Output of a DFT surrogate for real and hypothetical materials

ML-r2SCAN+rVV10 with HSE06 band edges run on tetragonal YSi₂(101) on top of tetragonal PtS(101) (remark: this method failed a lab check) finished: Φ_Bn = 0.75 eV
ML-r2SCAN+rVV10 with HSE06 band edges run on ζ-Fe2N-type W₂C(010) on top of orthorhombic YF₃(010) (remark: this method failed a lab check) finished: Φ_Bn = 3.33 eV
ML-r2SCAN+rVV10 with HSE06 band edges run on body-centered cubic Ta(110) on top of trigonal CaZn₂P₂(101̄1) (remark: this method failed a lab check) finished: Φ_Bn = 0.46 eV
ML-r2SCAN+rVV10 with HSE06 band edges run on Fm-3m Pt(100) on I4/mmm OsAl2(001) (remark: this method failed a lab check) finished: Φ_Bn = 0.73 eV
ML-r2SCAN+rVV10 with HSE06 band edges run on Fm-3m Au(100) on C2/c LuNbO4(110) (remark: this method failed a lab check) finished: Φ_Bn = 2.83 eV
ML-r2SCAN+rVV10 with HSE06 band edges run on hexagonal NbAu₂(101̄0) on top of cubic PbSe(100) (remark: this method failed a lab check) finished: Φ_Bn = -0.20 eV
ML-r2SCAN+rVV10 with HSE06 band edges run on tetragonal MoB(001) on top of orthorhombic Rb₂ZnCl₄(001) (remark: this method failed a lab check) finished: Φ_Bn = 1.82 eV
ML-r2SCAN+rVV10 with HSE06 band edges run on cubic BaMoO₃(111) on top of tetragonal Cu₂ZnGeSe₄(001) (remark: this method failed a lab check) finished: Φ_Bn = 0.26 eV
ML-r2SCAN+rVV10 with HSE06 band edges run on cubic TiW(110) [bcc (110)] on top of half-Heusler YNiSb(110) (remark: this method failed a lab check) finished: Φ_Bn = 0.09 eV
ML-r2SCAN+rVV10 with HSE06 band edges run on hexagonal Hf₅Al₃N(101̄0) on top of cubic Si(111) (remark: this method failed a lab check) finished: Φ_Bn = 0.39 eV
ML-r2SCAN+rVV10 with HSE06 band edges run on Cmcm ScSi(001) on P-3m1 CaMg2Bi2(0001) (remark: this method failed a lab check) finished: Φ_Bn = 0.66 eV
ML-r2SCAN+rVV10 with HSE06 band edges run on orthorhombic Ir₂Si(010) on top of tetragonal SnO₂(100) (remark: this method failed a lab check) finished: Φ_Bn = -0.18 eV
ML-r2SCAN+rVV10 with HSE06 band edges run on Fm-3m Ag(100) on F-43m GaP(110) (remark: this method failed a lab check) finished: Φ_Bn = 1.36 eV
ML-r2SCAN+rVV10 with HSE06 band edges run on cubic ZrC(100) on top of orthorhombic SiSe₂(010) (remark: this method failed a lab check) finished: Φ_Bn = 0.33 eV
ML-r2SCAN+rVV10 with HSE06 band edges run on Fm-3m Au(100) on Fm-3m RbF(100) (remark: this method failed a lab check) finished: Φ_Bn = 4.33 eV
ML-r2SCAN+rVV10 with HSE06 band edges run on tetragonal YSi₂(101) on top of hexagonal AlN(101̄0) (remark: this method failed a lab check) finished: Φ_Bn = 2.36 eV
ML-r2SCAN+rVV10 with HSE06 band edges run on orthorhombic Mo₂C(111) on top of rhombohedral InSe(0001) (remark: this method failed a lab check) finished: Φ_Bn = 0.51 eV
ML-r2SCAN+rVV10 with HSE06 band edges run on hexagonal Zr(0001) on top of orthorhombic Sb₂S₃(100) (remark: this method failed a lab check) finished: Φ_Bn = 0.72 eV
ML-r2SCAN+rVV10 with HSE06 band edges run on Pm-3m SmRh(110) on P-3m1 HfSe2(0001) (remark: this method failed a lab check; 4f levels left out) finished: Φ_Bn = 0.13 eV
ML-r2SCAN+rVV10 with HSE06 band edges run on trigonal ZrTe₂(0001) on top of cubic BAs(110) (remark: this method failed a lab check) finished: Φ_Bn = 1.32 eV
ML-r2SCAN+rVV10 with HSE06 band edges run on monoclinic Ni₅Ge₃(001) on top of tetragonal BaWO₄(101) (remark: this method failed a lab check) finished: Φ_Bn = 2.07 eV
ML-r2SCAN+rVV10 with HSE06 band edges run on CsCl-type VTc(100) on top of tetragonal Ba₃SiO₅(001) (remark: this method failed a lab check) finished: Φ_Bn = 2.27 eV
ML-r2SCAN+rVV10 with HSE06 band edges run on Fddd TiSi2(010) on I4mm Pb2ZrTiO6(110) [perovskite (100)] (remark: this method failed a lab check) finished: Φ_Bn = 0.74 eV
ML-r2SCAN+rVV10 with HSE06 band edges run on W5Si3-type V₅Si₃(110) on top of MgAgAs-type HoAuSn(110) (remark: this method failed a lab check; 4f levels left out) finished: Φ_Bn = 0.16 eV
ML-r2SCAN+rVV10 with HSE06 band edges run on tetragonal MoSi₂(101) on top of cubic MgAl₂O₄(100) (remark: this method failed a lab check) finished: Φ_Bn = 2.79 eV
ML-r2SCAN+rVV10 with HSE06 band edges run on Mn5Si3-type Ti₅Si₃(101̄0) on top of tetragonal AgIn₅Se₈(001) (remark: this method failed a lab check) finished: Φ_Bn = 0.62 eV
ML-r2SCAN+rVV10 with HSE06 band edges run on tetragonal Pt₂Si(100) on top of orthorhombic CaSnO₃(100) (remark: this method failed a lab check) finished: Φ_Bn = 0.80 eV
ML-r2SCAN+rVV10 with HSE06 band edges run on tetragonal Pt₂Si(100) on top of hexagonal MoTe₂(0001) (remark: this method failed a lab check) finished: Φ_Bn = 0.44 eV
ML-r2SCAN+rVV10 with HSE06 band edges run on I4/mmm Mn2Au(110) on P-42m AgIn5Se8(001) (remark: this method failed a lab check) finished: Φ_Bn = 0.32 eV
ML-r2SCAN+rVV10 with HSE06 band edges run on CuAu-type NbIr(101) on top of orthorhombic SiSe₂(100) (remark: this method failed a lab check) finished: Φ_Bn = 1.08 eV
ML-r2SCAN+rVV10 with HSE06 band edges run on 3C-Ag(100) on top of rhombohedral Sb₂Te₃(0001) (remark: this method failed a lab check) finished: Φ_Bn = -0.32 eV
ML-r2SCAN+rVV10 with HSE06 band edges run on face-centered cubic Pt(100) on top of orthorhombic Ag₂BaSnSe₄(001) (remark: this method failed a lab check) finished: Φ_Bn = 0.95 eV